Estimated by a model fitted to DFT

Task: estimate the surrogate r²SCAN+rVV10 result for Pnnm FeSe2(010) on Pnma LaYO3(001).
Answer: work of separation per unit area 0.87 J/m²

Task: estimate the surrogate r²SCAN+rVV10 result for Fm-3m TbAs(100) on P-6m2 ZrTe(10-10).
Answer: work of separation per unit area 0.47 J/m²

Q: What does surrogate r²SCAN+rVV10 give for LaGa$_2$(10$\bar{1}$2) on top of hexagonal NbN(10$\bar{1}$0)?
A: The work of separation per unit area is 1.87 J/m².

Task: estimate the surrogate r²SCAN+rVV10 result for TbAs(100) on top of SrHfO$_3$(101) (remark: this method failed a lab check: work of separation).
Answer: work of separation per unit area 1.66 J/m²

Q: What does surrogate r²SCAN+rVV10 give for Ir(111) bonded to AlF$_3$(11$\bar{2}$0) (remark: this method failed a lab check: a work of adhesion's change between two substrates)?
A: The interface separation energy is 0.3 J/m².

Q: What does surrogate r²SCAN+rVV10 give for Fm-3m YP(100) on P6/mmm SrPd5(0001)?
A: The work of separation per unit area is 2.53 J/m².

Task: estimate the surrogate r²SCAN+rVV10 result for V(110) bonded to OsO$_2$(110) (remark: this method has passed no lab check, and failed one on pairs that react).
Answer: interface separation energy 5.2 J/m²

Q: What does surrogate r²SCAN+rVV10 give for tetragonal HfO$_2$(100) on top of RbCaF$_3$(110)?
A: The work of separation per unit area is 1.57 J/m².

Q: What does surrogate r²SCAN+rVV10 give for orthorhombic BaTiO$_3$(100) on top of Si(111)?
A: The work of separation per unit area is 1.96 J/m².

Q: What does surrogate r²SCAN+rVV10 give for NaCl(110) on top of Sr$_2$In$_2$O$_5$(100)?
A: The work of separation per unit area is 0.68 J/m².

Task: estimate the surrogate r²SCAN+rVV10 result for Pt(001) bonded to Ta$_2$C(01$\bar{1}$2) (remark: this method has passed no lab check, and failed one on pairs that react).
Answer: interface separation energy 5.31 J/m²

Q: What does surrogate r²SCAN+rVV10 give for RuAl(111) on top of YB$_6$(111)?
A: The work of separation per unit area is 3.65 J/m².